Learned estimates of DFT results for possibly hypothetical materials (not simulated directly)

Crystal  Method  Remark  Interface separation energy [J/m²]
Os(0001) on top of MoSi<sub>2</sub>(110)  ML-r²SCAN+rVV10  this method failed a lab check  5.13
CoAl(110) on top of Li-terminated LiAlO<sub>2</sub>(101)  ML-r²SCAN+rVV10  this method failed a lab check  0.74
Pt(111) on TaSi2(11−21) (C40 structure)  ML-r²SCAN+rVV10  this method failed a lab check  4.80
Pt(001) on Ti2N(110) (anti-rutile structure)  ML-r²SCAN+rVV10  this method failed a lab check  4.96
Al(111) on top of Nb<sub>2</sub>C(0001)  ML-r²SCAN+rVV10  this method failed a lab check  4.01
Co(0001) on top of rutile-type TiO<sub>2</sub>(110)  ML-r²SCAN+rVV10  this method failed a lab check  1.41
Au(111) on top of Ni<sub>2</sub>B(112)  ML-r²SCAN+rVV10  this method failed a lab check  2.89
Mo(110) on top of Ti-terminated Ti<sub>2</sub>AlC(0001)  ML-r²SCAN+rVV10  this method failed a lab check  5.19